Neural-network predictions for possibly hypothetical materials (not calculations):

LaAuZn3 [#107]
functional: ML-r2SCAN
modulus of rigidity (G): 18 GPa

Ca2La2SnS3 [#51]
functional: ML-r2SCAN+rVV10
modulus of rigidity (G): 37 GPa

Co2Ni2Pt [#139]
functional: ML-PBEsol
modulus of rigidity (G): 114 GPa

W2Ir3C5 [#59]
functional: ML-r2SCAN
modulus of rigidity (G): 222 GPa